Properties predicted by machine learning.

According to ML-r2SCAN+SOC, BeGa4P4S [R3m] has a r2SCAN gap with the coupling of 1.85 eV.
At the ML-r2SCAN+SOC level, C21H18Al [P-1] shows a r2SCAN gap with the coupling of 1.85 eV.
At the ML-r2SCAN+SOC level, Se5SnSr2 [P2_12_12] shows a r2SCAN gap with the coupling of 1.12 eV.
According to ML-r2SCAN+SOC, CsO12PS2Sb2 [P-1] has a r2SCAN gap with the coupling of 4.68 eV.
At the ML-r2SCAN+SOC level, H14N14Sb4 [P-1] shows a r2SCAN gap with the coupling of 2.62 eV.
At the ML-r2SCAN+SOC level, C4H8SrF4MoN2O4 [P3_221] shows a r2SCAN gap with the coupling of 3.18 eV.
At the ML-r2SCAN+SOC level, NiO4U [Cmmm] shows a r2SCAN gap with the coupling of 1.21 eV.
According to ML-r2SCAN+SOC, K3O2S [P-62m] has a r2SCAN gap with the coupling of 1.68 eV.
At the ML-r2SCAN+SOC level, CaGa2PtO6 [R3] shows a r2SCAN gap with the coupling of 2.28 eV.
At the ML-r2SCAN+SOC level, Ag2AlInTe4 [I-42m] shows a r2SCAN gap with the coupling of 0.45 eV.
At the ML-r2SCAN+SOC level, Al2BNdO6 [C2/c] (remark: 4f levels left out) shows a r2SCAN gap with the coupling of 5.19 eV.
According to ML-r2SCAN+SOC, Ag4Ba4Ge6PbSeTe13 [R3m] has a r2SCAN gap with the coupling of 0.68 eV.
At the ML-r2SCAN+SOC level, F12K3Li3Sc2 [Ia-3d] shows a r2SCAN gap with the coupling of 7.64 eV.
According to ML-r2SCAN+SOC, CsLiHgTe2 [I-4m2] has a r2SCAN gap with the coupling of 0.87 eV.
According to ML-r2SCAN+SOC, C28H10F10 [P-1] has a r2SCAN gap with the coupling of 2.34 eV.
According to ML-r2SCAN+SOC, BaIn2Te4 [I422] has a r2SCAN gap with the coupling of 0.98 eV.
At the ML-r2SCAN+SOC level, Cs2LiPaS4 [P2/m] shows a r2SCAN gap with the coupling of 1.58 eV.
According to ML-r2SCAN+SOC, CaF6Te [P-31c] has a r2SCAN gap with the coupling of 4.36 eV.
At the ML-r2SCAN+SOC level, CdH24Na8Pt3Rh [C2/m] shows a r2SCAN gap with the coupling of 0.77 eV.
According to ML-r2SCAN+SOC, Cd3K3Mg2PaTe9 [Ima2] has a r2SCAN gap with the coupling of 0.87 eV.
At the ML-r2SCAN+SOC level, Br11Hg5K [P4_2/nmc] shows a r2SCAN gap with the coupling of 2.03 eV.
At the ML-r2SCAN+SOC level, AsCs2GeH4Pt2 [P2_1/c] shows a r2SCAN gap with the coupling of 1.17 eV.
According to ML-r2SCAN+SOC, C8I3K2NO4Pb [P3_1] has a r2SCAN gap with the coupling of 2.53 eV.
According to ML-r2SCAN+SOC, K2La4Sn2S11 [P4/ncc] has a r2SCAN gap with the coupling of 2.19 eV.